Neural-network predictions for real and hypothetical materials:

| compound | space group | method | result |
|---|---|---|---|
| BaAu2O4 | I41/a | ML-r²SCAN | hole eff. mass 4.7 mₑ |
| Be2 F1 N3 O9 | C2, monoclinic | ML-r2SCAN+rVV10 | hole eff. mass 14.3 mₑ |
| ordered In0.5Ga1.5O3 | R3, rhombohedral | ML-r²SCAN | hole eff. mass 3.10 mₑ |
| calcium phosphinate | C2/c, monoclinic | ML-r2SCAN+rVV10 | hole eff. mass 4.0 mₑ |
| C6 I4 S4 | P-1, triclinic | ML-r2SCAN+rVV10 | hole eff. mass 2.26 mₑ |
| Al4 Cd3 Cr2 O12 | C2/m, monoclinic | ML-r2SCAN+U | hole eff. mass 7.6 mₑ |
| Br8 Ge3 Ni1 | R-3m, rhombohedral | ML-r2SCAN+rVV10 | hole eff. mass 1.78 mₑ |
| Ga1 S7 Sc3 Ti1 | P63, hexagonal | ML-r²SCAN | hole eff. mass 1.10 mₑ |
| Cu3 Sb1 Te3 | R-3, rhombohedral | ML-r2SCAN+rVV10 | hole eff. mass 0.42 mₑ |
| Fr5TlBr6 | I4/mmm | ML-r2SCAN+rVV10 | hole eff. mass 1.64 mₑ |
| Al1 Cu1 Se4 Si1 | P222, orthorhombic | ML-r2SCAN+rVV10 | hole eff. mass 1.29 mₑ |
| ordered Ca2BSe1.5S1.5 | P4bm, tetragonal | ML-r2SCAN+rVV10 | hole eff. mass 1.06 mₑ |
| Bi5 F14 Ga5 O8 | Cm, monoclinic | ML-r²SCAN | hole eff. mass 5.3 mₑ |
| ZnYPbF6 | P21/m | ML-r²SCAN | hole eff. mass 5.1 mₑ |
| Ga1 La7 Nb24 O72 | P1, triclinic | ML-r²SCAN | hole eff. mass 9.1 mₑ |
| Cu1 Ir1 Sn1 Ti1 | F-43m, cubic | ML-r²SCAN | hole eff. mass 1.10 mₑ |
| NaCs3W2O8 | P-3m1 | ML-r²SCAN | hole eff. mass 9.5 mₑ |
| Cs1 La1 Mg1 Se3 | Cmcm, orthorhombic | ML-r2SCAN+rVV10 | hole eff. mass 1.72 mₑ |
| C7H7LiO4 | P21/c, monoclinic | ML-r²SCAN | hole eff. mass 8.3 mₑ |
| MnGa3O6 | P21/m | ML-r2SCAN+U+rVV10 | hole eff. mass 7.3 mₑ |
| C4 Na6 Ni1 O8 V1 | Immm, orthorhombic | ML-r2SCAN+U+rVV10 | hole eff. mass 6.9 mₑ |
| ordered Cs1.2K0.8CaMnCl6 | P1, triclinic | ML-r2SCAN+U+rVV10 | hole eff. mass 19.0 mₑ |
| Rb2GeW3O12 | P21/m | ML-r²SCAN | hole eff. mass 4.7 mₑ |
| Cd3 Rb1 Se2 Te3 Y1 | P-31c, trigonal | ML-r2SCAN+rVV10 | hole eff. mass 0.62 mₑ |
| ordered In0.25Ga0.75Sb | C2, monoclinic | ML-r2SCAN+rVV10 | hole eff. mass 0.285 mₑ |
| Ag2 K1 Nb1 Se4 | Ama2, orthorhombic | ML-r2SCAN+rVV10 | hole eff. mass 1.01 mₑ |
| C11H15N3O6 | P-1, triclinic | ML-r2SCAN+rVV10 | hole eff. mass 11.3 mₑ |
| C15H10ClFO | P-1, triclinic | ML-r2SCAN+rVV10 | hole eff. mass 8.4 mₑ |
| CuAsTe2 | Pnma | ML-r2SCAN+rVV10 | hole eff. mass 0.61 mₑ |
| SmEr7Bi8Se3O21 | P-1 | ML-r2SCAN+U+rVV10 | average hole effective mass 1.42 mₑ |
| GeSi2Te6 | C2/c | ML-r2SCAN+rVV10 | hole eff. mass 0.64 mₑ |
| Al1 Be1 Li1 Se4 Zn1 | P-1, triclinic | ML-r2SCAN, averaged at 300 K, over all directions | average hole effective mass 0.96 mₑ |